Ga₀.₈₇₅Al₀.₁₂₅As/ZnS₀.₃₇₅Se₀.₃₁₂₅Te₀.₃₁₂₅ (substrate: GaAs(001))
functional: ML-HSE06+SOC
remark: this method failed a lab check
conduction band discontinuity ΔEc (positive if higher in ZnS₀.₃₇₅Se₀.₃₁₂₅Te₀.₃₁₂₅): 0.1 eV

Y2HfSe5 (Pnma), at 300 K
functional: ML-DFT (r2SCAN)
lattice thermal conductivity κl in the absence of isotopic disorder: 2.0 W/(m·K)

tetragonal Hf₂Si(101)/monoclinic Cu₂SiS₃(010)
functional: ML-r2SCAN+rVV10 with HSE06 band edges
remark: this method failed a lab check
barrier height ΦBn: 1.4 eV

LiNb3O8 (C2/c)
functional: ML-hybrid DFT (HSE06)
ion-clamped dielectric constant: 4.7

amorphous Sb7Al14Te52Se27
functional: ML-r2SCAN+rVV10
remark: a learned potential made the glass
ρ: 5.2 g/cc

tetragonal Cd₃MgTe₄ (cadmium magnesium telluride) (I4̄2m), interstitial cadmium
functional: ML-r2SCAN+rVV10 with HSE06 band edges
remark: further charges may be stable
charge-state transition level (+/0) referenced to the VBM: 1.6 eV

a-Zr-Ge-B (37 at.% Ge and 23 at.% B, balance Zr)
functional: ML-r2SCAN+rVV10
remark: a learned potential made the glass
Young's modulus: 125 GPa

monoclinic CaAsO₄ (P2/c)
functional: ML-r2SCAN+U
G: 47 GPa

triclinic SrAg₂SiTe₃S (P1)
functional: ML-hybrid DFT (HSE06)
ion-clamped dielectric constant: 7.4

a-In₀.₇Si₀.₃O₁.₆₅/InGaAs₂ gate stack
functional: ML-r2SCAN with hybrid band edges
remark: a learned potential made the glass; this method failed a lab check
CBO (In₀.₇Si₀.₃O₁.₆₅ minus InGaAs₂): 0.5 eV

monoclinic La₆IrSe₅ (lanthanum iridium selenide) (C2/m), (131) facet
functional: ML-DFT (r2SCAN)
work function: 2.6 eV

hexagonal Mg(0001)/cubic ZnTe(110)
functional: ML-r2SCAN+rVV10 with HSE06 band edges
remark: this method failed a lab check
barrier height ΦBn: 1.0 eV